Hf3RhZn2 (P4/mmm) by ML-r2SCAN => plasmonic quality factor −ε_1/ε_2 at 633 nm 0.13
trigonal BiRh2GeGa2 (#164) by ML-r2SCAN => plasmonic quality factor −ε_1/ε_2 at 633 nm 0.25
trigonal Li3ZnCo6 (#164) by ML-r2SCAN => plasmonic quality factor −ε_1/ε_2 at 633 nm 0.52
tetragonal La2Al6Ga6Pd (#123) by ML-r2SCAN => plasmonic quality factor −ε_1/ε_2 at 633 nm 0.20
tetragonal Mn2NbAu (#123) by ML-r2SCAN => plasmonic quality factor −ε_1/ε_2 at 633 nm 0.05
tetragonal Y2Sc10Cr2Fe5Co8 (#123) by ML-r2SCAN => plasmonic quality factor −ε_1/ε_2 at 633 nm 0.01
rhombohedral Sc4NiIr2 (#166) by ML-r2SCAN => plasmonic quality factor −ε_1/ε_2 at 633 nm 0.17
orthorhombic Zr6AuSr5 (#65) by ML-r2SCAN => plasmonic quality factor −ε_1/ε_2 at 633 nm 0.21
trigonal Sr3Au4Mg2Ge2 (#164) by ML-r2SCAN => plasmonic quality factor −ε_1/ε_2 at 633 nm 0.34
NiSe2 (P-3m1) by ML-r2SCAN+rVV10 => plasmonic quality factor −ε_1/ε_2 at 633 nm 0.32
In4SnBi4 (I4/m) by ML-r2SCAN => plasmonic quality factor −ε_1/ε_2 at 633 nm 1.14
Sc4Ga2NiIr (Pmmm) by ML-r2SCAN => plasmonic quality factor −ε_1/ε_2 at 633 nm 0.01
triclinic NbV3Mo6 (#2) by ML-r2SCAN => plasmonic quality factor −ε_1/ε_2 at 633 nm 0.06
tetragonal FPt2ZnAl (#119) by ML-r2SCAN => plasmonic quality factor −ε_1/ε_2 at 633 nm 0.20
tetragonal Sr10ZnGaCu2Ni2 (#140) by ML-r2SCAN => plasmonic quality factor −ε_1/ε_2 at 633 nm 0.64
orthorhombic Y2RhPt (#31) by ML-r2SCAN => plasmonic quality factor −ε_1/ε_2 at 633 nm 0.04
tetragonal RhNiAuS2 (#129) by ML-r2SCAN => plasmonic quality factor −ε_1/ε_2 at 633 nm 0.05
orthorhombic Ga12Pd10Au (#71) by ML-r2SCAN => plasmonic quality factor −ε_1/ε_2 at 633 nm 0.47
cubic HfNbMn4 (#216) by ML-r2SCAN => plasmonic quality factor −ε_1/ε_2 at 633 nm 0.03
NiZn2Au6 (C2/m) by ML-r2SCAN => plasmonic quality factor −ε_1/ε_2 at 633 nm 0.99
tetragonal Ba2Ag4In3Al (#115) by ML-r2SCAN => plasmonic quality factor −ε_1/ε_2 at 633 nm 0.97
monoclinic MgRh4Ru (#12) by ML-r2SCAN => plasmonic quality factor −ε_1/ε_2 at 633 nm 0.74
monoclinic CaAu3Ga3 (#11) by ML-r2SCAN => plasmonic quality factor −ε_1/ε_2 at 633 nm 0.71
tetragonal Ag2VGa9 (#123) by ML-r2SCAN => plasmonic quality factor −ε_1/ε_2 at 633 nm 0.40
LaTe2PdGa2 (P-3m1) by ML-r2SCAN => plasmonic quality factor −ε_1/ε_2 at 633 nm 0.01
tetragonal Cu2Sn (#139) by ML-r2SCAN => plasmonic quality factor −ε_1/ε_2 at 633 nm 0.66
orthorhombic La2AgMn (#25) by ML-r2SCAN => plasmonic quality factor −ε_1/ε_2 at 633 nm 0.44
YPd7Sn2 (I4/mmm) by ML-r2SCAN => plasmonic quality factor −ε_1/ε_2 at 633 nm 0.05
tetragonal Y2TiSc3Sn4 (#115) by ML-r2SCAN => plasmonic quality factor −ε_1/ε_2 at 633 nm 0.00
rhombohedral Pd3VTe4 (#160) by ML-r2SCAN => plasmonic quality factor −ε_1/ε_2 at 633 nm 0.07
tetragonal La5AuFe2 (#140) by ML-r2SCAN => plasmonic quality factor −ε_1/ε_2 at 633 nm 0.46
cubic FeNiSn (#216) by ML-r2SCAN => plasmonic quality factor −ε_1/ε_2 at 633 nm 0.13